{"compound": "trigonal Sr3CdSi2O8", "space_group": "P-3m1, trigonal", "method": "ML-DFT-HSE06", "estimated lowest direct energy gap with spin–orbit effects [eV]": 5.48}
{"compound": "tetragonal Zr9ZnGaN3", "space_group": "I4/mmm, tetragonal", "method": "ML-r2SCAN+rVV10", "calculated density [g/cm^3]": 6.95}
{"compound": "monoclinic Ba2CaSi2O7", "space_group": "C2/c, monoclinic", "method": "ML-DFT-r2SCAN", "ω_max [cm⁻¹]": 1052}
{"compound": "monoclinic RbYO2", "space_group": "C2/c, monoclinic", "system": "temp. 300 K", "method": "ML-r2SCAN+rVV10", "lattice thermal diffusivity α_L [mm²/s]": 2.38}